Learned estimates of DFT results for real and hypothetical materials (not calculations)

Formula & Space group & System & Method & Remark & Result \\
\hline
SnGe (50% Ge)/SiGe (59.375% Ge) heterojunction (substrate: Si0.5Ge0.5(001)) & - & - & ML-HSE06+SOC & this method failed a lab check & electron barrier from the first layer into the second 0.09 eV \\
Sm3AuO6 & P-1 & - & ML-DFT-r2SCAN & - & static dielectric constant 15.9 \\
Au1 Ba1 Nb2 Nd2 P7 & R3m, no. 160 & - & ML-DFT-r2SCAN & - & plasma frequency 2.41 eV \\
Hg2 Li1 & I4/mmm, no. 139 & (102) face & ML-DFT-r2SCAN & - & work function 3.76 eV \\
BaZr0.75Ti0.25O3/PbTiO3 heterojunction (substrate: Sr0.5Pb0.5Zr0.25Ge0.75O3(001)) & - & - & an ML model of a dielectric-dependent hybrid+SOC & this method failed a lab check & electron barrier from the first layer into the second -0.65 eV \\
Cl6 Cs1 Li1 Pb2 & P1, no. 1 & - & ML-HSE06+D3 & - & predicted band gap 3.81 eV \\
ZrSi deposited on SiGe(110) & - & - & ML-DFT-r2SCAN & - & interface energy 1.31 J/m² \\
a-SiO2/(Rb,W)Ox/a-HfO2 (Rb:W = 75:25 in the interlayer) & - & - & ML-DFT-r2SCAN & a learned potential made the glass; this method failed a lab check; the HfO2 is largely crystalline & threshold shift -1.631 V \\
ScPtGa2 & Pmmn & (001) surface & ML-DFT-r2SCAN & - & surface energy 1.35 J/m2 \\
Te8 Y5 Zn1 & I-4m2, no. 119 & - & ML-DFT-r2SCAN & without LO-TO splitting & highest zone-center phonon 180 cm-1 \\
As4 Ga4 S1 Zn1 & Imm2, no. 44 & (100) face & an ML model of the study of adsorption in HSE06+D4 (starting from r2SCAN's structures) & - & adsorption energy of O by HSE06+D4 1.13 eV \\
GaAsP (6.25% P)/AlGaAs (68.75% Al) heterojunction (substrate: GaP0.6875Sb0.3125(001)) & - & - & ML-HSE06+SOC & this method failed a lab check & electron barrier from the first layer into the second 0.21 eV \\
Ge1 Mn3 N1 & Cmcm, no. 63 & - & ML-DFT-r2SCAN & - & shear modulus 65 GPa \\
Al3Pt electrode on a-ZrO2 & - & - & ML-DFT-r2SCAN & a learned potential made the glass; this method failed a lab check & effective work function 3.64 eV \\
Fm-3m HfN(100) on P212121 BaSiO3(001) & - & - & ML-r2SCAN+rVV10 with HSE06 band edges & this method failed a lab check & electron barrier 0.49 eV \\
amorphous indium-germanium-antimony (11 at.% In, 17 at.% Ge and 72 at.% Sb) & - & - & ML-DFT-r2SCAN & a learned potential made the glass & static dielectric constant 34.0 \\
amorphous S52Si27B21 & - & - & ML-DFT-r2SCAN & a learned potential made the glass; the modulus is about 15% above a fully relaxed glass's & Young's modulus 24.7 GPa \\
K3NaBr4 & Cmmm & - & ML-r2SCAN+rVV10 & - & shear modulus 9.7 GPa \\
Ga1 In1 Se1 Si1 Te1 & P3m1, no. 156 & - & ML-DFT-r2SCAN & - & predicted band gap 0.73 eV \\
Cd2 Sb3 Sr2 & C2/m, no. 12 & at 300 K & ML-r2SCAN+rVV10 & - & isotopically pure lattice thermal conductivity 1.33 W/(m K) \\
Sc4BiSb2 & I-42d & - & ML-DFT-r2SCAN & - & predicted band gap 0.00 eV \\
CuV2O6 & Pc & - & ML-DFT-HSE06 & - & predicted band gap 3.20 eV \\
Nb1 O6 Sc1 Sn1 & P42nm, no. 102 & - & ML-DFT-HSE06 & - & electronic permittivity 4.49 \\
MgO(100) (Fm-3m)/Nb2GaC(0001) (P63/mmc) interface, fit 2 & - & - & ML-r2SCAN+rVV10 & this method failed a lab check & work of separation 1.35 J/m² \\
PdCoO2 on Si(001) & - & - & ML-r2SCAN with HSE06 band edges & this method failed a lab check & electron barrier 0.34 eV \\
amorphous SiO2/HfO2 with an oxide layer of 50% Mo and 50% Y & - & - & ML-DFT-r2SCAN & a learned potential made the glass; this method failed a lab check; the HfO2 is largely crystalline & threshold shift -0.257 V \\
Ag2F(01-11) (P-3m1) contact on HfO2(101) (P42/nmc) & - & - & ML-r2SCAN+rVV10 with HSE06 band edges & this method failed a lab check & electron barrier 3.24 eV \\
I41/amd Sn(110) on F-43m SiC(100) & - & - & ML-r2SCAN+rVV10 & this method failed a lab check & work of separation 3.31 J/m² \\
Ag3 Ba2 Ca8 P3 Pt3 & C222, no. 21 & (131) face & ML-DFT-r2SCAN & - & work function 2.64 eV \\
Au6 Mn1 Zn5 & P2/m, no. 10 & (001) face & ML-DFT-r2SCAN & - & work function 4.60 eV \\
B6 Ir10 Os2 Ru2 W16 Yb3 & I-4, no. 82 & - & ML-DFT-r2SCAN & - & bulk modulus 303 GPa \\
1L WSe2 contacted by Pt3Sn(111) & - & - & ML-r2SCAN+rVV10 & - & unrelaxed work of separation 0.79 J/m² \\